Fe2AlSi in P4/mmm, (111)-oriented surface
functional: ML-RPBE
RPBE adsorption energy of HCOO: -1.63 eV

junction between Al0.5In0.5As and Ga0.8125In0.1875Sb on a (001) AlP0.5Sb0.5 substrate
functional: ML-HSE06 with spin–orbit coupling
remark: this method failed a lab check
ΔEv (In0.5Al0.5As relative to In0.1875Ga0.8125Sb): -1.27 eV

Pnma MoO3(100) on I-42d AgAlTe2(101)
functional: ML-r²SCAN+rVV10
remark: this method failed a lab check
work of interfacial separation: 0.47 J m⁻²

Sc4SeS5 in C2/m, F_Se, growth conditions giving the lowest defect formation energy
functional: ML-r²SCAN with HSE06 band edges
remark: further charges may be stable
ΔHf (EF = E_VBM + Eg/2): 0.46 eV

Cu3Au (111) coating on SiC (110) (zinc blende structure)
functional: ML-r²SCAN+rVV10 with HSE06 band edges
electron injection barrier: 0.64 eV

Tl2IrF6 in C2/m
functional: ML-HSE06
electronic part of the relative permittivity (εel): 3.08

GdTiO2N in Pmc2_1, (010)-oriented surface
functional: an ML model of the study of adsorption in HSE06+D4 (starting from r²SCAN's structures)
E_ads of COOH (HSE06+D4): -0.77 eV

LaAgSn in P6_3mc
functional: ML-r²SCAN+rVV10
predicted band gap: 0.00 eV

AgZnRhF6 in P-31c
functional: ML-r2SCAN
bulk modulus B0: 56 GPa

1L-SnO supported on HfSiS
functional: ML-r²SCAN+rVV10 with HSE06 band edges
remark: this method failed a lab check
electron injection barrier: 2.50 eV

InGaO3 (0001) [P6_3/mmc] with a SrV2O6 (100) [Pnma] overlayer
functional: ML-r²SCAN+rVV10 with HSE06 band edges
ΔEv (SrV2O6 relative to InGaO3): -2.20 eV

V4Ru5Ir in C2/m, neutral Vac_Ru, Ru-rich
functional: ML-r2SCAN
formation energy E_f: 2.32 eV